Pm-3m TmAu(110) on Fm-3m BaF2(110) was studied in ML-r2SCAN+rVV10 (remark: this method failed a lab check), where its work of separation equals 1.07 J/m².
Within ML-r2SCAN+rVV10, P6/mmm ThNi₂(0001)/P-3m1 SrZn₂P₂(0001) (remark: this method failed a lab check) is found to have a work of separation of 2.34 J/m².
P4₂/mnm ZnF₂(110)/Pm-3m SrTiO₃(100) was studied in ML-r2SCAN+rVV10 (remark: this method failed a lab check), where its work of separation equals 1.11 J/m².
Pnma CaTiO₃(001)/P-3m1 SrZn₂As₂(10-11), lattice match 3 was studied in ML-r2SCAN+rVV10 (remark: this method failed a lab check), where its work of separation equals 0.68 J/m².